Approximate values from a learned model for possibly hypothetical materials (not simulated directly).

* ScNi3B2 (space group Amm2, orthorhombic): ML-DFT-r2SCAN universal elastic anisotropy (A_U) 0.260